{"compound": "CuAg", "space_group": "Pm-3m", "method": "ML-r²SCAN, quasi-harmonic to first order", "r2SCAN-calculated average linear thermal expansivity at T = 300 K [ppm/K]": 19}
{"compound": "Sr6LaSi5Ni9Ag3", "space_group": "C2/m", "method": "ML-r²SCAN, quasi-harmonic to first order", "r2SCAN-calculated average linear thermal expansivity at T = 300 K [ppm/K]": 14}
{"compound": "Ba2NbO4", "space_group": "Pnma", "method": "ML-r²SCAN, quasi-harmonic to first order", "r2SCAN-calculated average linear thermal expansivity at T = 300 K [ppm/K]": 13}
{"compound": "AgNO2", "space_group": "C2", "method": "ML-r2SCAN", "mean linear CTE at 300 K [ppm/K]": 23}
{"compound": "Zr8ScMn2Bi4", "space_group": "C2/m", "method": "ML-r²SCAN+rVV10, quasi-harmonic to first order", "r2SCAN-calculated average linear thermal expansivity at T = 300 K [ppm/K]": 10}
{"compound": "C15H12O7", "space_group": "P-1", "method": "ML-r²SCAN, quasi-harmonic to first order", "r2SCAN-calculated average linear thermal expansivity at T = 300 K [ppm/K]": 20}
{"compound": "Fe6MoPt2O13", "space_group": "Fd-3m", "method": "ML-r²SCAN, quasi-harmonic to first order", "r2SCAN-calculated average linear thermal expansivity at T = 300 K [ppm/K]": 7}
{"compound": "Ba2Cr2O3", "space_group": "R-3m", "method": "ML-r²SCAN, quasi-harmonic to first order", "r2SCAN-calculated average linear thermal expansivity at T = 300 K [ppm/K]": 13}
{"compound": "MgYGaO4", "space_group": "Pnma", "method": "ML-r²SCAN, quasi-harmonic to first order", "r2SCAN-calculated average linear thermal expansivity at T = 300 K [ppm/K]": 7}
{"compound": "Ir6Al19", "space_group": "C2/m", "method": "ML-r²SCAN, quasi-harmonic to first order", "r2SCAN-calculated average linear thermal expansivity at T = 300 K [ppm/K]": 8}
{"compound": "Y2NbIr4Si3", "space_group": "Cc", "method": "ML-r2SCAN", "mean linear CTE at 300 K [ppm/K]": 7}
{"compound": "BaYScZrO6", "space_group": "R3", "method": "ML-r²SCAN, quasi-harmonic to first order", "r2SCAN-calculated average linear thermal expansivity at T = 300 K [ppm/K]": 8}
{"compound": "YScCdTeCS4", "space_group": "P1", "method": "ML-r²SCAN+rVV10, quasi-harmonic to first order", "r2SCAN-calculated average linear thermal expansivity at T = 300 K [ppm/K]": 10}
{"compound": "In4C", "space_group": "Fd-3m", "method": "ML-r2SCAN", "mean linear CTE at 300 K [ppm/K]": 17}
{"compound": "RbCl", "space_group": "Fm-3m", "method": "ML-r²SCAN+rVV10, quasi-harmonic to first order", "r2SCAN-calculated average linear thermal expansivity at T = 300 K [ppm/K]": 30}
{"compound": "Ho5Mn4Ge5W5", "space_group": "Pmma", "method": "ML-r²SCAN, quasi-harmonic to first order", "r2SCAN-calculated average linear thermal expansivity at T = 300 K [ppm/K]": 9}
{"compound": "GeSiAs2", "space_group": "R3m", "method": "ML-r2SCAN", "mean linear CTE at 300 K [ppm/K]": 8}
{"compound": "HfMnSn", "space_group": "P4/mmm", "method": "ML-r2SCAN", "mean linear CTE at 300 K [ppm/K]": 11}
{"compound": "ReB", "space_group": "Cmcm", "method": "ML-r²SCAN, quasi-harmonic to first order", "r2SCAN-calculated average linear thermal expansivity at T = 300 K [ppm/K]": 5}
{"compound": "AlSi2As", "space_group": "R3m", "method": "ML-r2SCAN", "mean linear CTE at 300 K [ppm/K]": 4}
{"compound": "TaTe2", "space_group": "C2/m", "method": "ML-r²SCAN+rVV10", "mean linear CTE at 300 K [ppm/K]": 13}
{"compound": "AcSc(BO3)2", "space_group": "R-3", "method": "ML-r²SCAN, quasi-harmonic to first order", "r2SCAN-calculated average linear thermal expansivity at T = 300 K [ppm/K]": 4}
{"compound": "MoVOs", "space_group": "P2_1/c", "method": "ML-r²SCAN, quasi-harmonic to first order", "r2SCAN-calculated average linear thermal expansivity at T = 300 K [ppm/K]": 6}
{"compound": "Ra2SnRuO6", "space_group": "P4/mmm", "method": "ML-r2SCAN", "mean linear CTE at 300 K [ppm/K]": 9}
{"compound": "Ag4Se3O3", "space_group": "Pmn2_1", "method": "ML-r²SCAN, quasi-harmonic to first order", "r2SCAN-calculated average linear thermal expansivity at T = 300 K [ppm/K]": 15}
{"compound": "Ba2Y3Ir", "space_group": "R-3m", "method": "ML-r²SCAN, quasi-harmonic to first order", "r2SCAN-calculated average linear thermal expansivity at T = 300 K [ppm/K]": 13}
{"compound": "Be2Bi5B3", "space_group": "Cm", "method": "ML-r2SCAN", "mean linear CTE at 300 K [ppm/K]": 10}
{"compound": "Sr2B2O5", "space_group": "P21/c", "method": "ML-r²SCAN, quasi-harmonic to first order", "r2SCAN-calculated average linear thermal expansivity at T = 300 K [ppm/K]": 9}
{"compound": "KBa5Ru2H13O", "space_group": "P4/nmm", "method": "ML-r²SCAN, quasi-harmonic to first order", "r2SCAN-calculated average linear thermal expansivity at T = 300 K [ppm/K]": 19}
{"compound": "Cu2Zr7O16", "space_group": "R-3", "method": "ML-r²SCAN, quasi-harmonic to first order", "r2SCAN-calculated average linear thermal expansivity at T = 300 K [ppm/K]": 9}
{"compound": "Ca3V2O8", "space_group": "Cmce", "method": "ML-r²SCAN, quasi-harmonic to first order", "r2SCAN-calculated average linear thermal expansivity at T = 300 K [ppm/K]": 10}
{"compound": "spinel Sc2MgTe4", "method": "ML-r²SCAN, quasi-harmonic to first order", "r2SCAN-calculated average linear thermal expansivity at T = 300 K [ppm/K]": 8}